Rough figures, taken from calculations and perturbed at random

compound; space group; system; method; remark; result
cubic diamond (C); -; interstitial hydrogen paired with a magnesium substitutional; approximate HSE; -; binding energy of the complex for Fermi energy at mid-gap (> 0 is attractive) 3.32 eV
w-AlN; -; silicon incorporated on the aluminum sublattice paired with lithium incorporated on the aluminum sublattice; approximate HSE; -; binding energy of the complex for (Li_Al–Si_Al)⁰ from Li_Al⁻ + Si_Al⁺ (> 0 is attractive) 0.4 eV
m-HfO2; -; interstitial fluorine paired with scandium incorporated on the hafnium sublattice; approximate HSE; "the host may rearrange around Sc_Hf–F_i(-1); Sc_Hf–F_i can rearrange into a lower defect; the host may rearrange around F_i(0); F_i can rearrange into a lower defect"; binding energy of the complex for (Sc_Hf–F_i)⁻ from Sc_Hf⁻ + F_i⁰ (> 0 is attractive) 0.18 eV
c-In2O3; -; interstitial hydrogen paired with interstitial fluorine; approximate HSE; F_i can rearrange into a lower defect; binding energy of the complex for (F_i–H_i)⁺ from F_i⁰ + H_i⁺ (> 0 is attractive) 0.61 eV
wurtzite ZnO; P6_3mc; zinc vacancy defect paired with indium incorporated on the zinc sublattice; approximate HSE; -; binding energy of the complex for (In_Zn–Vac_Zn)⁻ from In_Zn⁺ + Vac_Zn²⁻ (> 0 is attractive) 1.13 eV
InGaZnO4; P2/m; Ga on Zn's site next to N on O's site, an ordered alloy; approximate HSE; -; binding energy of the complex for neutral defects (> 0 is attractive) 1.62 eV
zinc-blende SiC; -; interstitial hydrogen paired with phosphorus incorporated on the silicon sublattice; approximate HSE; -; binding energy of the complex for neutral defects (> 0 is attractive) 1.49 eV
low quartz (SiO2); -; interstitial hydrogen paired with nitrogen incorporated on the oxygen sublattice; approximate HSE; -; binding energy of the complex for (N_O–H_i)⁰ from N_O⁻ + H_i⁺ (> 0 is attractive) 3.62 eV